# Machine-learning estimates (not simulated directly)

Within ML-r²SCAN+rVV10 with HSE06 band edges, C2/c Pd5B2(100) on a F-43m InAs(110) substrate, coincidence cell 3 (remark: this method failed a lab check) is found to have a Φ_Bn of -0.26 eV.

monoclinic Pa2GeSe6 (C2/c) was studied in ML-r²SCAN+rVV10, where its hole effective mass m_h* equals 1.92 m_e.

the Si(111)/Zr3Au interface was studied in ML-r²SCAN with HSE06 band edges (remark: this method failed a lab check), where its Φ_Bn equals 0.27 eV.

Within ML-r²SCAN+rVV10, a Cu3Au(111) coating on Ti-terminated Ti5Si3(0001) (Mn5Si3 structure) (remark: this method failed a lab check) is found to have a work of interfacial separation per unit area of 3.11 J m-2.

Within ML-DFT (r2SCAN), VTmFe5Co (C2/m) is found to have a ΔE_f of -0.11 eV/atom.

Within ML-r²SCAN+U, MoO(OH) (I4/m) (at 300 K) is found to have an isotopically pure lattice thermal conductivity of 19.2 W m-1 K-1.

Within ML-DFT (r2SCAN), cubic K6Rh5Pd (Fm-3m) is found to have a Drude plasma energy ħΩ_p of 2.61 eV.

Within ML-r²SCAN+U, rhombohedral Mg3Ni3PdO8 (R-3m) (for T = 300 K) is found to have an isotopically pure lattice thermal conductivity of 15.6 W m-1 K-1.

Within ML-r²SCAN and r²SCAN+rVV10, tetragonal KPb2F5 (I4/mcm) is found to have a static dielectric constant of 22.2.

The (120) face of orthorhombic NaMn2FeO4 (Pmn21) (from the bulk band edges) was studied in ML-r²SCAN+U, where its ionization potential (IP) equals 4.07 eV.

Within ML-DFT (r2SCAN), amorphous Ti53Si47 oxynitride with 36% N (remark: a learned potential made the glass) is found to have an estimated electronic gap counting tail states of 1.91 eV.

Within an ML model of the study of adsorption in HSE06 (starting from r²SCAN's structures), the (010) face of orthorhombic Pd4ZnSi (Pnma) is found to have an E_ads(O) from HSE06 of 0.99 eV.

Within an ML model of a dielectric-dependent hybrid with spin–orbit coupling, the KNbO3/BaHf0.75Ti0.25O3 heterojunction, strained to Y0.5Bi0.5ScO3 (001) (remark: this method failed a lab check) is found to have a ΔE_c (second layer relative to the first layer) of 1.31 eV.

orthorhombic YAu3Ga2 (Imma) was studied in ML-DFT (r2SCAN), where its ΔE_f equals -0.52 eV/atom.

tetragonal CsK4Rb7Zn4Cl20 (I4/mcm) (for T = 300 K) was studied in ML-r²SCAN+rVV10, where its isotopically pure lattice thermal conductivity equals 0.41 W m-1 K-1.

Within ML-r²SCAN+rVV10, amorphous W56B36Al8 oxynitride with 15% N (remark: a learned potential made the glass) is found to have a dens. of 5.15 g/cm³.